# Machine-learning estimates (not simulated directly)

Calculations on Ca2(BO3)Cl (P21/c) with ML-r²SCAN yield an electron effective mass of 0.5 m_e. Calculations on Na4MgAl2SnO8 (C2) with ML-r²SCAN yield an electron effective mass of 0.4 m_e. Calculations on Ba7CaTi7FeF40 (Pm) with ML-r2SCAN+U yield an electron effective mass of 40 m_e. Calculations on C10H7N3Pd2 (P21/m) with ML-r2SCAN+rVV10 yield an electron effective mass of 2.1 m_e.